a-Ge14S19Se33Te34 by ML-r2SCAN+rVV10 (remark: a learned potential made the glass) → formation energy -0.04 eV/atom
a-Ga6Ge6Te88 by ML-r2SCAN+rVV10 (remark: a learned potential made the glass) → formation energy 0.05 eV/atom
a-Zn0.62Ga0.21Si0.13In0.04O1.255 by ML-r2SCAN+rVV10 (remark: a learned potential made the glass) → formation energy -1.91 eV/atom
amorphous Hf64Zr36 oxynitride with 30% N by ML-r2SCAN+rVV10 (remark: a learned potential made the glass) → formation energy -3.07 eV/atom
a-Al0.41Sn0.37In0.22O1.685 by ML-r2SCAN+rVV10 (remark: a learned potential made the glass) → formation energy -2.30 eV/atom
amorphous Al54Ba46 oxide by ML-r2SCAN+rVV10 (remark: a learned potential made the glass) → formation energy -3.21 eV/atom
a-Hf0.55B0.3Ta0.13La0.02O1.905 by ML-r2SCAN+rVV10 (remark: a learned potential made the glass) → formation energy -3.30 eV/atom
a-La0.67B0.33OxNy (N/(N+O) = 0.3) by ML-r2SCAN+rVV10 (remark: a learned potential made the glass) → formation energy -2.82 eV/atom